Rough figures, taken from calculations and perturbed at random

Crystal & Symmetry & System & Theory & Remark & Result \\
\hline
tetragonal rutile SnO2 & - & (V_O–F_O) defect complex & approximate HSE06 & - & binding energy for (F_O-V_O)⁺ formed from F_O⁺ + V_O⁰ (positive means attraction) 0.27 eV \\
GaAs & - & (H_i–N_As) defect complex & approximate HSE06 & - & (0/+) charge transition level above the VBM 0.9 eV \\
bixbyite In2O3 & #206 & (Si_In–Hf_In) defect complex & approximate HSE06 & - & binding energy for (Hf_In-Si_In)²⁺ formed from Hf_In⁺ + Si_In⁺ (positive means attraction) -0.23 eV \\
HfZrO4 & Pc & Sc on Hf's site next to Ta on Hf's site, an ordered alloy & approximate HSE06 & some electrons of Sc_Hf–Ta_Hf(-4) may be the host's own; some electrons of Sc_Hf–Ta_Hf(-5) may be the host's own & (5−/4−) charge transition level above the VBM 5.74 eV \\
hexagonal La2O3 & - & (V_O–F_O) defect complex & approximate HSE06 & - & binding energy for (F_O-V_O)⁺ formed from F_O⁺ + V_O⁰ (positive means attraction) -0.24 eV \\
InGaZnO4 & #10 & (Si_Ga–Ga_Zn) defect complex, an ordered alloy & approximate HSE06 & - & binding energy for n-type limit, EF = Ec (positive means attraction) -0.42 eV \\
Ta & Im-3m & Cu migration by the vacancy mechanism, bcc, on Ta's site, paired with a vacancy of Ta & approximate r2SCAN & - & 3D migration barrier 0.64 eV \\
monoclinic HfO2 & #14 & (Zr_Hf–Mg_Hf) defect complex & approximate HSE06 & - & binding energy for (Mg_Hf-Zr_Hf)⁰ formed from Mg_Hf⁰ + Zr_Hf⁰ (positive means attraction) 0.2 eV \\
4H-SiC & P63mc & B on Si's site next to Be on Si's site & approximate HSE06 & - & (−/0) charge transition level above the VBM 0.55 eV \\
TiO2 & I41/amd & N migration by the interstitial mechanism, anatase, charge +3 & approximate r2SCAN & - & 3D migration barrier 1.95 eV \\
alpha-quartz SiO2 & - & (Li_i–Zr_Si) defect complex & approximate HSE06 & - & binding energy for p-type limit, EF = Ev (positive means attraction) -0.14 eV \\
TiN & - & diffusion of interstitial B & approximate r2SCAN & - & 3D migration barrier 1.15 eV \\
alpha-Al2O3 & R-3c & Hf on Al's site next to La on Al's site & approximate HSE06 & Hf_Al–La_Al(+3) may not be converged & (2+/3+) charge transition level below the CBM 7.87 eV \\
GaN & - & (H_i–Zn_Ga) defect complex & approximate HSE06 & - & binding energy for p-type limit, EF = Ev (positive means attraction) 0.89 eV \\
fluorite-type CaF2 & #225 & diffusion of interstitial Mg, doubly positive & approximate r2SCAN & - & 3D migration barrier 2.36 eV \\
ZnO & - & (Zn_i–Cu_Zn) defect complex & approximate HSE06 & Cu_Zn–Zn_i(+2) has rearranged away from the named sites & (+/2+) charge transition level above the VBM 0.93 eV \\
h-BN & #194 & (O_N–Al_B) defect complex & approximate HSE06 & - & (−/0) charge transition level above the VBM 4.05 eV \\
Si & Fd-3m & B migration by the interstitial mechanism, diamond-cubic, charge -1 & approximate r2SCAN & - & 3D migration barrier 0.88 eV \\
C & Fd-3m & Be on C's site next to O on C's site & approximate HSE06 & - & (2−/−) charge transition level below the CBM 0.85 eV \\
monoclinic ZrO2 & #14 & diffusion of interstitial La, triply positive & approximate HSE06 & - & migration barrier Em in the [1 -1 0] direction 2.27 eV \\
GaSb & F-43m & Zr migration by the vacancy mechanism, zinc-blende, on Ga's site, paired with a vacancy of Ga, charge -2 & approximate r2SCAN & - & migration energy barrier E_mig (for transport at least along [1 2 -1]) 2.27 eV \\
Ge & - & diffusion of interstitial Pd, net charge 0 & approximate HSE06 & - & 3D migration barrier 0.13 eV \\
Cu2O & Pn-3m & Cl on O's site & approximate HSE06 & the host may rearrange around Cl_O(-1) & (−/+) charge transition level above the VBM 1.54 eV \\
ZrSiO4 & I41/amd & W migration by the interstitial mechanism, zircon-type, charge +6 & approximate r2SCAN & - & migration barrier Em in the [0 0 1] direction 0.94 eV \\